Surrogate-model predictions for known or invented materials

Formula & Symmetry & Theory & Rigidity modulus [GPa] \\
\hline
Be1 C2 Gd1 & #135 & ML-r2SCAN & 100 \\